ML estimates for real and hypothetical materials (not first-principles results).

[ML-r2SCAN with HSE06 band edges] BaSb2B2O7 (No. 155), H incorporated on the Sb sublattice (HSb), in the growth that favours it most (remark: further charges may be stable): formation energy with Fermi level in mid gap = 2.22 eV
[ML-r2SCAN+U] MgMn2CdAg2MoF13 (No. 117): bulk modulus = 82 GPa
[ML-r2SCAN on a learned potential's paths] InTaO4 (No. 13), V_{In} migration, ion charge: 3, path: the easiest: migration barrier = 2.39 eV
[ML-r2SCAN+rVV10] CaTcCl6 (No. 12): hole mass = 5.2 m_e
[ML-r2SCAN+rVV10 with HSE06 band edges] cubic silver(111)/orthorhombic CaPtO3(110) Schottky contact (remark: this method failed a lab check): electron barrier = 2.15 eV
[ML-DFT (r2SCAN)] a-ZrO2 with a crystalline Ti3Ru overlayer (remark: a learned potential made the glass): unrelaxed work of separation = 4.57 J/m²
[ML-DFT (r2SCAN)] Ca(NH2)2 (No. 14): static dielectric constant = 7.9
[ML-r2SCAN+rVV10] Ag0.47Se0.33Hf0.2 glass (remark: a learned potential made the glass): formation energy = -0.42 eV/atom